{"formula": "a-SiO2/(Ba,Rb)Ox/a-HfO2 (interlayer with Ba:Rb = 50:50 and 3.6×10¹⁴ cations cm⁻²)", "xc": "ML-r2SCAN", "remark": "a learned potential made the glass; this method failed a lab check; the HfO2 is largely crystalline", "shift in threshold voltage [V]": -1.798}
{"formula": "(Pa,Al)Ox-inserted amorphous SiO2/HfO2 (inserted cations: 75% Pa, 25% Al)", "xc": "ML-r2SCAN", "remark": "a learned potential made the glass; this method failed a lab check; the HfO2 is largely crystalline", "shift in threshold voltage [V]": -0.107}
{"formula": "amorphous SiO2/HfO2 with an oxide layer of 50% Ca and 50% Na", "xc": "ML-r2SCAN", "remark": "a learned potential made the glass; this method failed a lab check; the HfO2 is largely crystalline", "shift in threshold voltage [V]": -1.264}
{"formula": "(Ca,La)Ox-inserted amorphous SiO2/HfO2 (inserted cations: 50% Ca, 50% La)", "xc": "ML-r2SCAN", "remark": "a learned potential made the glass; this method failed a lab check; the HfO2 is largely crystalline", "shift in threshold voltage [V]": -0.789}
{"formula": "(Ba,Tl)Ox-inserted amorphous SiO2/HfO2 (inserted cations: 50% Ba, 50% Tl)", "xc": "ML-r2SCAN", "remark": "a learned potential made the glass; this method failed a lab check; the HfO2 is largely crystalline", "shift in threshold voltage [V]": -1.284}
{"formula": "amorphous SiO2/HfO2 with an oxide layer of 75% B and 25% Bi", "xc": "ML-r2SCAN", "remark": "a learned potential made the glass; this method failed a lab check; the HfO2 is largely crystalline", "shift in threshold voltage [V]": -0.454}
{"formula": "amorphous SiO2/HfO2 with an oxide layer of Pm", "xc": "ML-r2SCAN", "remark": "a learned potential made the glass; this method failed a lab check; the HfO2 is largely crystalline", "shift in threshold voltage [V]": -0.546}
{"formula": "amorphous SiO2/HfO2 with an oxide layer of 75% Y and 25% Eu", "xc": "ML-r2SCAN", "remark": "a learned potential made the glass; this method failed a lab check; the HfO2 is largely crystalline", "shift in threshold voltage [V]": -0.406}
{"formula": "(Ge,Sn)Ox-inserted amorphous SiO2/HfO2 (inserted cations: 75% Ge, 25% Sn)", "xc": "ML-r2SCAN", "remark": "a learned potential made the glass; this method failed a lab check; the HfO2 is largely crystalline", "shift in threshold voltage [V]": -0.081}
{"formula": "(Al,Hg)Ox-inserted amorphous SiO2/HfO2 (inserted cations: 50% Al, 50% Hg)", "xc": "ML-r2SCAN", "remark": "a learned potential made the glass; this method failed a lab check; the HfO2 is largely crystalline", "shift in threshold voltage [V]": -0.457}
{"formula": "(Al,Ge)Ox-inserted amorphous SiO2/HfO2 (inserted cations: 50% Al, 50% Ge)", "xc": "ML-r2SCAN", "remark": "a learned potential made the glass; this method failed a lab check; the HfO2 is largely crystalline", "shift in threshold voltage [V]": 0.121}
{"formula": "(Y,Yb)Ox-inserted amorphous SiO2/HfO2 (inserted cations: 75% Y, 25% Yb)", "xc": "ML-r2SCAN", "remark": "a learned potential made the glass; this method failed a lab check; the HfO2 is largely crystalline", "shift in threshold voltage [V]": -0.365}
{"formula": "amorphous SiO2/HfO2 with an oxide layer of 75% P and 25% Ce", "xc": "ML-r2SCAN", "remark": "a learned potential made the glass; this method failed a lab check; the HfO2 is largely crystalline", "shift in threshold voltage [V]": -0.635}
{"formula": "amorphous SiO2/HfO2 with an oxide layer of 50% Nb and 50% Sm", "xc": "ML-r2SCAN", "remark": "a learned potential made the glass; this method failed a lab check; the HfO2 is largely crystalline", "shift in threshold voltage [V]": -0.253}
{"formula": "(Ge,W)Ox-inserted amorphous SiO2/HfO2 (inserted cations: 50% Ge, 50% W)", "xc": "ML-r2SCAN", "remark": "a learned potential made the glass; this method failed a lab check; the HfO2 is largely crystalline", "shift in threshold voltage [V]": -0.198}
{"formula": "(Be,C)Ox-inserted amorphous SiO2/HfO2 (inserted cations: 75% Be, 25% C)", "xc": "ML-r2SCAN", "remark": "a learned potential made the glass; this method failed a lab check; the HfO2 is largely crystalline", "shift in threshold voltage [V]": 0.060}